ML estimates.

Crystal  Functional  Remark  Result
GaSb₀.₉₃₇₅As₀.₀₆₂₅–In₀.₂₅Al₀.₄₃₇₅Ga₀.₃₁₂₅As₀.₃₁₂₅Sb₀.₆₈₇₅ heterointerface on a (001) GaSb substrate  ML-HSE06 with spin–orbit coupling  this method failed a lab check  VBM of GaAs₀.₀₆₂₅Sb₀.₉₃₇₅ relative to In₀.₂₅Al₀.₄₃₇₅Ga₀.₃₁₂₅As₀.₃₁₂₅Sb₀.₆₈₇₅ 0.31 eV
Al0.75Ga0.25N/Mg0.1875Cd0.25Zn0.5625O on AlN(0001)  ML-HSE06 with spin–orbit coupling  this method failed a lab check  VBM of Al₀.₇₅Ga₀.₂₅N relative to Mg₀.₁₈₇₅Cd₀.₂₅Zn₀.₅₆₂₅O -0.67 eV
InP₀.₃₇₅As₀.₆₂₅–AlAs heterointerface on a (110) InP substrate  ML-HSE06 with spin–orbit coupling  this method failed a lab check  VBM of InAs₀.₆₂₅P₀.₃₇₅ relative to AlAs 0.38 eV
Si0.75Ge0.125Sn0.125/In0.125Al0.6875Ga0.1875P on GaAs(001)  ML-HSE06 with spin–orbit coupling  this method failed a lab check  VBM of Si₀.₇₅Ge₀.₁₂₅Sn₀.₁₂₅ relative to In₀.₁₂₅Al₀.₆₈₇₅Ga₀.₁₈₇₅P 0.87 eV
AlAs0.4375P0.5625/Ge on GaAs(110)  ML-HSE06 with spin–orbit coupling  this method failed a lab check  VBM of AlAs₀.₄₃₇₅P₀.₅₆₂₅ relative to Ge -1.45 eV
Ga₀.₉₃₇₅In₀.₀₆₂₅N–Ga₀.₈₁₂₅Al₀.₁₈₇₅N heterointerface on a (10−10) AlN substrate  ML-HSE06 with spin–orbit coupling  this method failed a lab check  VBM of In₀.₀₆₂₅Ga₀.₉₃₇₅N relative to Al₀.₁₈₇₅Ga₀.₈₁₂₅N 0.27 eV
Ga₀.₆₂₅In₀.₃₇₅As–InAs heterointerface on a (001) InP substrate  ML-HSE06 with spin–orbit coupling  this method failed a lab check  VBM of In₀.₃₇₅Ga₀.₆₂₅As relative to InAs -0.09 eV
InP–Ga₀.₈₁₂₅Al₀.₁₈₇₅Sb heterointerface on a (001) InAs substrate  ML-HSE06 with spin–orbit coupling  this method failed a lab check  VBM of InP relative to Al₀.₁₈₇₅Ga₀.₈₁₂₅Sb -0.80 eV
Si–Ge₀.₁₈₇₅Si₀.₈₁₂₅ heterointerface on a (001) Si₀.₂₅Ge₀.₇₅ substrate  ML-HSE06 with spin–orbit coupling  this method failed a lab check  VBM of Si relative to Si₀.₈₁₂₅Ge₀.₁₈₇₅ -0.09 eV
Si0.6875Ge0.3125/Si0.625Ge0.375 on Si0.5Ge0.5(001)  ML-HSE06 with spin–orbit coupling  this method failed a lab check  VBM of Si₀.₆₈₇₅Ge₀.₃₁₂₅ relative to Si₀.₆₂₅Ge₀.₃₇₅ -0.03 eV
Ga₀.₄₃₇₅Al₀.₅₆₂₅As–InP₀.₆₈₇₅As₀.₃₁₂₅ heterointerface on a (001) GaAs substrate  ML-HSE06 with spin–orbit coupling  this method failed a lab check  VBM of Al₀.₅₆₂₅Ga₀.₄₃₇₅As relative to InAs₀.₃₁₂₅P₀.₆₈₇₅ -0.25 eV
Cd₀.₄₃₇₅Mg₀.₅₆₂₅S₀.₄₃₇₅Se₀.₅₆₂₅–MgSe heterointerface on a (110) GaSb substrate  ML-HSE06 with spin–orbit coupling  this method failed a lab check  VBM of Cd₀.₄₃₇₅Mg₀.₅₆₂₅S₀.₄₃₇₅Se₀.₅₆₂₅ relative to MgSe 0.21 eV
In0.25Al0.1875Ga0.5625As/AlAs0.1875P0.8125 on GaAs(001)  ML-HSE06 with spin–orbit coupling  this method failed a lab check  VBM of In₀.₂₅Al₀.₁₈₇₅Ga₀.₅₆₂₅As relative to AlAs₀.₁₈₇₅P₀.₈₁₂₅ 0.83 eV
ZnS0.625Te0.375/Si0.46875Ge0.46875Sn0.0625 on GaAs(110)  ML-HSE06 with spin–orbit coupling  this method failed a lab check  VBM of ZnS₀.₆₂₅Te₀.₃₇₅ relative to Si₀.₄₆₈₇₅Ge₀.₄₆₈₇₅Sn₀.₀₆₂₅ -0.89 eV
In0.8125Ga0.1875As/In0.625Ga0.375As0.0625P0.9375 on GaAs(001)  ML-HSE06 with spin–orbit coupling  this method failed a lab check  VBM of In₀.₈₁₂₅Ga₀.₁₈₇₅As relative to In₀.₆₂₅Ga₀.₃₇₅As₀.₀₆₂₅P₀.₉₃₇₅ 0.64 eV
AlAs₀.₃₇₅P₀.₃₇₅Sb₀.₂₅–Ga₀.₁₂₅Al₀.₈₇₅As heterointerface on a (001) GaAs substrate  ML-HSE06 with spin–orbit coupling  this method failed a lab check  VBM of AlAs₀.₃₇₅P₀.₃₇₅Sb₀.₂₅ relative to Al₀.₈₇₅Ga₀.₁₂₅As 0.30 eV
In0.4375Ga0.5625As/In0.75Ga0.25P on InAs(001)  ML-HSE06 with spin–orbit coupling  this method failed a lab check  VBM of In₀.₄₃₇₅Ga₀.₅₆₂₅As relative to In₀.₇₅Ga₀.₂₅P 0.31 eV
ZnSe–GaP₀.₄₃₇₅As₀.₅₆₂₅ heterointerface on a (001) GaAs substrate  ML-HSE06 with spin–orbit coupling  this method failed a lab check  VBM of ZnSe relative to GaAs₀.₅₆₂₅P₀.₄₃₇₅ -0.76 eV
CdS–Ge₀.₅₆₂₅Si₀.₄₃₇₅ heterointerface on a (001) Ge substrate  ML-HSE06 with spin–orbit coupling  this method failed a lab check  VBM of CdS relative to Si₀.₄₃₇₅Ge₀.₅₆₂₅ -1.58 eV
Si0.3125Ge0.6875/Si0.96875Ge0.03125 on Si(110)  ML-HSE06 with spin–orbit coupling  this method failed a lab check  VBM of Si₀.₃₁₂₅Ge₀.₆₈₇₅ relative to Si₀.₉₆₈₇₅Ge₀.₀₃₁₂₅ 0.71 eV
In₀.₂₅Al₀.₇₅As₀.₆₂₅Sb₀.₃₇₅–AlSb₀.₇₅As₀.₂₅ heterointerface on a (001) InP substrate  ML-HSE06 with spin–orbit coupling  this method failed a lab check  VBM of In₀.₂₅Al₀.₇₅As₀.₆₂₅Sb₀.₃₇₅ relative to AlAs₀.₂₅Sb₀.₇₅ -0.18 eV
In0.25Al0.1875Ga0.5625P/AlAs0.375Sb0.625 on InP(001)  ML-HSE06 with spin–orbit coupling  this method failed a lab check  VBM of In₀.₂₅Al₀.₁₈₇₅Ga₀.₅₆₂₅P relative to AlAs₀.₃₇₅Sb₀.₆₂₅ -0.38 eV
Ga₀.₆₂₅Al₀.₃₇₅P–GaP heterointerface on a (110) ZnS₀.₀₆₂₅Se₀.₈₁₂₅Te₀.₁₂₅ substrate  ML-HSE06 with spin–orbit coupling  this method failed a lab check  VBM of Al₀.₃₇₅Ga₀.₆₂₅P relative to GaP -0.21 eV
In₀.₃₇₅Ga₀.₆₂₅As₀.₃₇₅Sb₀.₆₂₅–InP₀.₇₅As₀.₂₅ heterointerface on a (001) In₀.₂₅Ga₀.₇₅As substrate  ML-HSE06 with spin–orbit coupling  this method failed a lab check  VBM of In₀.₃₇₅Ga₀.₆₂₅As₀.₃₇₅Sb₀.₆₂₅ relative to InAs₀.₂₅P₀.₇₅ 0.99 eV